Estimates, from a fitted model

For each compound: ML-estimated room-temperature thermal conductivity [W/mK]; ML-estimated average atomic volume [Å³]
InTe0.8Sb0.2 is 13 30
IN is 2.6 28
CsCo₂Te₀.₀₂Se₁.₉₈ is 1.7 23
AlAs₀.₀₁Sb₀.₉₉ is 35 29
Ba₀.₈₀₃₂Ca₀.₂₀₀₈Mg₀.₉₈₂Mn₀.₀₀₃Fe₀.₀₁₁C₂O₆ is 2.9 11.7
Sm₂NiCO₅ is 2.3 11.8
Sm₃Al₅O₁₂ is 8 11.1
SrZnCoO₃ is 2.4 13.8
Bi₃Pt₄ (I-43d, no. 220) is 8 21
Sr₄Er₀.₂Bi₀.₈B₃O₁₀ is 1.2 13.7
MgSiN2Yb0.0136Er0.0064O0.03 is 18 10.8
KLi₂Sb is 3.0 26
In₂HgO₄ is 6.7 13.7
Ba5Ti2Fe6Pb3S24 is 0.9 24
Sr₁₀ZrSn₆O₂₄ is 2.2 14.2
Ba₃Ir₂O₇ is 2.3 15.3
Bi0.15Nd2.85Ga5O12 is 4.4 12.5
P3PbBr22 is 0.58 34
Ce₂SiSe₅ is 1.1 26
TbCuSb1.9Bi0.1 is 17 23
NaHoTe₂ is 1.7 31
ErCoBi is 2.0 21
Na₀.₄₇Y₀.₄₇Ba₀.₀₆Ti₀.₉₈V₀.₀₂O₃ (R3c, no. 161) is 2.3 11.3
CdSnSCl₂ is 0.64 25